These calculated values have been blurred a little, so none is exact.

The barrier height Φ$_{Bn}$ for a film of β′-NbRu(101) on tetragonal MgAs$_4$(103) (remark: this method failed a lab check: a barrier's change between two metals on one substrate), according to approximate r2SCAN+rVV10 with HSE06 band edges, is about 0.85 eV.
The table lists the approximate HSE06 pair binding energy (positive if bound) for neutral defects for a sulfur atom occupying an oxygen lattice site paired with an aluminum atom occupying a zinc lattice site in ZnO (zinc oxide) as about -0.39 eV.
The pair binding energy (positive if bound) for neutral defects for a silicon atom occupying a gallium lattice site paired with a phosphorus atom occupying a nitrogen lattice site in GaN (gallium nitride), according to approximate HSE06, is 0.1 eV.
The entry for the interface of silicon with SiGe (21.875% Ge) (substrate: Si(001)) records the approximate HSE06+SOC band offset VBM(Si) − VBM(Si$_{0.78125}$Ge$_{0.21875}$) as about -0.3 eV.
Within the approximate HSE06+SOC approximation, the band offset CBM(InP) − CBM(In$_{0.5625}$Al$_{0.4375}$As$_{0.875}$P$_{0.125}$) for the interface of In$_{0.5625}$Al$_{0.4375}$As$_{0.875}$P$_{0.125}$ with indium phosphide (substrate: InP(110)) takes the value -0.1 eV.
If approximate HSE06 is used for antisite zinc on the gallium sublattice paired with a silicon atom occupying a gallium lattice site in InGaZnO$_4$ (IGZO) (P2/m, #10, ordered alloy), the resulting (1+/0) donor level above the valence band is about 1.0 eV.
Checked the approximate r2SCAN with HSE06 band edges barrier height Φ$_{Bp}$ for aluminum on top of gallium antimonide (100) (remark: this method failed a lab check: a barrier's change between two contacts on one III–V crystal; this method failed a lab check: a barrier's change between two nitrides or other such compounds on Si or Ge) and got about -0.15 eV.
At the approximate r2SCAN+rVV10 level, the work of separation W$_{sep}$ for a hexagonal carbon(0001)/orthorhombic distrontium silicide (001) junction (remark: this method failed a lab check: work of separation) is 0.5 J/m².
The pair binding energy (positive if bound) for Fermi energy at the valence band edge for C on O's site next to Mg on Al's site in α-Al2O3 (R-3c) (remark: C_O–Mg_Al(+5) may not be converged; C_O(+6) may not be converged), according to approximate HSE06, is 2.3 eV.
In approximate r2SCAN, the ΔG$_{seg}$ (bulk → GB) associated with In-doped Pd at 550 K is -0.17 eV.
The approximate r2SCAN maximum saddle-point energy of jumps in which the solute moves for vacancy-assisted diffusion of substitutional vanadium on nickel sites in Ni (nickel) is 1.1 eV.
